{"compound": "trigonal ZrTeMoO6", "space_group": "No. 149", "method": "ML-r2SCAN", "formation energy [eV/atom]": -2.15}
{"compound": "orthorhombic Mg7Sr6F26", "space_group": "No. 71", "system": "(101) facet", "method": "ML-r2SCAN+rVV10", "ionization energy [eV]": 8.18}
{"compound": "Zn0.25Cd0.75Se/In0.25Al0.75As0.875P0.125, coherently strained to (001)-oriented GaAs", "method": "ML-HSE06 + SOC", "remark": "this method failed a lab check", "hole barrier from the first layer into the second [eV]": -0.37}
{"compound": "triclinic Ir2Rh3Ni2", "space_group": "No. 2", "system": "(-111) facet", "method": "ML-r2SCAN", "work function [eV]": 5.17}